Estimated by a model fitted to DFT

Formula & Theory & Remark & Ideal work of separation (W_sep) [J/m^2] \\
\hline
orthorhombic ZrGe2(010)/tetragonal Ba2OTe(001) & estimated r2SCAN+rVV10 & this method failed a lab check: work of separation & 0.59 \\
Fd-3m LiGa(110) on F-43m TbNiSb(100) & estimated r2SCAN+rVV10 & this method failed a lab check: work of separation & 1.65 \\